ML estimates for real and hypothetical materials

With ML-DFT-r2SCAN, we obtain for ZnRu₂O₅ (P6₃/mmc) an E_f of -1.1 eV atom⁻¹.
Calculations on RhPd₄Pt₄ (I4/mmm) with ML-DFT-r2SCAN yield an E_f of 0.0 eV atom⁻¹.